Surrogate-model predictions

According to estimated HSE06, substitutional I on the O site paired with vanadium at an interstitial site in hafnium(IV) oxide [Pca2_1, no. 29] (remark: shallow levels aren't counted) has an E(2+/3+) - E_VBM of 2.97 eV.
According to ML-predicted r2SCAN, W migration by the interstitial mechanism in YF3 [Pnma] (orthorhombic, charge +6) has a migration barrier of 2.78 eV.
According to ML-HSE06, interstitial Ti diffusion in wurtzite beryllium monoxide [P6_3mc, no. 186] (q = +1) has a migration barrier of 1.46 eV.
At the ML-HSE06 level, substitutional As on the In site paired with Mn at an interstitial site (As_In–Mn_i) in indium gallium zinc oxide [P2/m, no. 10] (ordered alloy) (remark: shallow levels aren't counted) shows an E(4+/5+) - E_VBM of 0.68 eV.